These calculated values have been blurred a little, so none is exact

## silicon, empty Si lattice site and an interstitial F atom side by side
approximate HSE06 results
pair binding energy (v_Si(0) + F_i(-1) → v_Si–F_i(-1)): 2.25 eV

## CdTe [F-43m], migration of interstitial bromine, zinc-blende, charge +1
approximate HSE06 results
migration energy (in all three dimensions): 0.95 eV

## wurtzite GaN, nearest-neighbor pair of interstitial Li and Mn substituting for Ga
approximate HSE06 results
transition level above valence band (+2/+1): 0.27 eV

## wurtzite AlN, V_Al-H_i pair
approximate HSE06 results
remark: v_Al can rearrange into a lower defect
binding energy (positive if they attract) (v_Al(-2) + H_i(+1) → v_Al–H_i(-1)): 4.27 eV

## bulk 2H-MoS2, substitutional Se on the S sublattice next to interstitial H
approximate HSE06 results
energy gain upon Se_S(0) + H_i(0) → Se_S–H_i(0): -0.03 eV

## 4H-SiC, Ge on Si's site next to O on C's site
approximate HSE06 results
stabilization energy of the pair in Ge_Si(0) + O_C(+2) → Ge_Si–O_C(+2): 0.02 eV

## GaSb [F-43m], S migration by the interstitial mechanism, zinc-blende, charge 0
approximate r2SCAN results
remark: The final single points moved r2SCAN's barrier by -0.23 eV, so it depends on the k-points, or on which electronic state a run finds
migration barrier (in all three dimensions): 1.15 eV

## monoclinic HfO2 [P21/c], Ca substituting for Hf directly beside Cu at an interstitial site
approximate HSE06 results
remark: the host may rearrange around Ca_Hf(0)
binding energy (positive if they attract) (Ca_Hf(0) + Cu_i(+2) → Ca_Hf–Cu_i(+2)): 0.65 eV

## β-Ga2O3, single Cl atom replacing O paired with the Ca-on-Ga substitution at nearest-neighbour distance
approximate HSE06 results
binding energy (positive if they attract) (Ca_Ga(0) + Cl_O(+1) → Ca_Ga–Cl_O(+1)): 0.44 eV

## BAs, Sn interstitial in charge state +2, zinc-blende
approximate HSE06 results
remark: r2SCAN's barrier changed by +1.13 eV from the smaller supercell to the larger, so it may not be converged in the cell's size; In r2SCAN the search met a form with two or more host atoms on other elements' sites, 2.9 eV under the path's top
migration barrier (in all three dimensions): 3.13 eV

## alpha-Al2O3 [R-3c], single C atom replacing O directly beside the Si-on-Al substitution
approximate HSE06 results
E(-1/-3) − E_VBM: 7.95 eV

## zircon, ZrSiO4, As(i)^-1
approximate r2SCAN results
migration enthalpy (along [0 0 1]): 0.49 eV

## tetragonal rutile SnO2, oxygen vacancy beside substitutional nitrogen on the oxygen sublattice
approximate HSE06 results
remark: N_O–v_O(+6) may not be converged; the host may rearrange around N_O–v_O(+6); N_O(+4) may not be converged; the host may rearrange around N_O(+4)
energy gain upon N_O(+4) + v_O(+2) → N_O–v_O(+6): -2.42 eV

## BN [F-43m], first-neighbour pair formed by Be substituting for B and substitutional Be on the B site
approximate HSE06 results
-1/-2 level relative to the VBM: 0.98 eV

## La2O3 [P-3m1], B on interstitial sites [-1], hexagonal, unpaired electrons: 2
approximate HSE06 results
remark: If the spin changes on the way, to 0 unpaired electrons, the barrier in r2SCAN could be as low as 1.32 eV; If the spin changes on the way, to 0 unpaired electrons, the barrier in HSE06 could be as low as 1.39 eV
migration energy (within the (0 0 1) plane): 2.11 eV

## β-Si3N4, Be interstitial carrying total charge +2
approximate r2SCAN results
migration barrier (along [0 0 1]): 0.13 eV

## Y3Al5O12, Br_int(+1), garnet
approximate r2SCAN results
long-range migration barrier (in all three dimensions): 0.98 eV

## zinc-blende SiGe [F-43m], one O atom in an interstitial position paired with interstitial H at nearest-neighbour distance, an ordered alloy
approximate HSE06 results
binding energy (positive if they attract) (H_i(+1) + O_i(0) → H_i–O_i(+1)): 0.48 eV

## monoclinic ZrO2, C at an O site next to N in place of one O atom
approximate HSE06 results
remark: C_O–N_O(+7) may not be converged; C_O(+6) may not be converged; a level of C_O–N_O may be missing
binding energy (positive if they attract) (Fermi level at the host's own trapped hole's level): -4.23 eV

## Hf0.5Zr0.5O2 in hafnia's polar orthorhombic form, with Hf and Zr in alternate (001) planes, strontium atom occupying a hafnium site beside carbon replacing an oxygen atom
approximate HSE06 results
thermodynamic -1/-2 level above the valence band: 3.72 eV

## rhombohedral YOF, diffusing Ga interstitials in charge state +3
approximate r2SCAN results
remark: In r2SCAN a form with the displaced host atom further from the guest, or the host further rearranged, lies up to 0.4 eV below the lowest compact form; In r2SCAN the search met a form with two or more host atoms on other elements' sites, 2.1 eV under the path's top
kinetic barrier to long-range diffusion (within the (0 0 1) plane): 1.67 eV

## Sc2O3 [Ia-3], Al in interstitial configuration with charge +3, bixbyite
approximate HSE06 results
migration barrier (in all three dimensions): 1.22 eV

## bixbyite In2O3, 1NN complex of Al at a site normally held by In with the Mg-on-In substitution
approximate HSE06 results
remark: the host may rearrange around Al_In–Mg_In(+1)
+1/0 ionization level above the VBM: 0.7 eV

## CaF2 [Fm-3m], O_F-Y_Ca pair
approximate HSE06 results
defect-pair binding energy for O_F(0) + Y_Ca(+1) → O_F–Y_Ca(+1): 0.21 eV

## ZnTe, Ar_int with charge 0, zinc-blende
approximate r2SCAN results
diffusion barrier (in all three dimensions): 0.56 eV

## C54 TiSi2, B_Si–V_Si pair
approximate r2SCAN results
migration barrier (along [1 1 0]): 0.77 eV

## B4 ZnO, vacancy of Zn next to interstitial H
approximate HSE06 results
energy gain upon v_Zn(-2) + H_i(+1) → v_Zn–H_i(-1): 2.73 eV

## cubic diamond (C), nearest-neighbour configuration of the P_C substitutional defect and substitutional P on the C site
approximate HSE06 results
remark: P_C–P_C(0) has rearranged away from the named sites; the host may rearrange around P_C–P_C(0)
binding energy of the 0 complex: 1.81 eV

## InGaZnO4 [P2/m], Li on Zn's site next to a vacancy of Zn, an ordered alloy
approximate HSE06 results
position of the -2/-3 level above the VBM: 1.52 eV

## orthorhombic Si2N2O, nearest-neighbor pair of a missing oxygen atom and nitrogen at an oxygen site
approximate HSE06 results
pair binding energy at total charge -2: -0.54 eV

## rock-salt MgO, B on Mg's site next to B on Mg's site
approximate HSE06 results
energy released by the reaction B_Mg(-1) + B_Mg(0) → B_Mg–B_Mg(-1): 4.28 eV

## rhombohedral LaAlO3, diffusing Zn interstitials in charge state +2
approximate r2SCAN results
long-range migration barrier (in all three dimensions): 0.86 eV